Surrogate-model predictions for known or invented materials

At the ML-r²SCAN+rVV10 level, monoclinic K2Sn2Te3 (potassium tin telluride) (space group C2/c, monoclinic) shows a shear modulus of 7.8 GPa. At the ML-r²SCAN with HSE06 band edges level, a native Li interstitial in β-LiAsSe2 (in the growth that favours it most) (remark: further charges may be stable) shows a formation energy with Fermi level in mid gap of 0.53 eV.